Estimates, from a fitted model

Columns: ML-estimated formation energy [eV per atom]; ML-estimated volume per atom [Å^3]
ThMg, -0.06, 28.8
Bi4U, -0.24, 30.7
Tm2Am6Ag2Se3O10, -2.93, 16.41
ThSeS [P4/nmm], -2.15, 23.6
ThS3, -1.76, 23.3
Th2Ge, -0.68, 27.8
UZnO4, -2.77, 12.89
UTiSn4, -0.37, 23.0
H4Se10SnU2, -0.62, 23.9
PaF5, -3.88, 15.37
SrPuO3, -3.45, 15.48
UAl2, -0.31, 19.94
Am2Se3, -1.98, 25.3
U15Ga4, -0.14, 20.7
MgPo2O5, -1.60, 14.40
Th2In5, -0.44, 26.7
Th0.16Sc0.84Fe2 [Fd-3m], -0.23, 15.05
U2As3, -1.01, 22.0
Na6U2Te4O21, -2.00, 13.85
NpAg3O4, -1.56, 14.59
LiU3Ge2N9, -0.97, 13.42
PaTl3Br14, -0.91, 36.5
Rb2U3Se2O14 [P-1], -2.50, 17.50
U(AsO4)Cl, -2.37, 17.51
ThTiO4, -3.74, 13.19
PaBiO4, -2.85, 13.85
U2Co6Sn19, -0.17, 21.0
USi, -0.44, 20.2
Li4U2SiO10, -3.00, 11.85
UBeAg2OF8, -2.75, 14.05
ThAgNO, -1.95, 15.60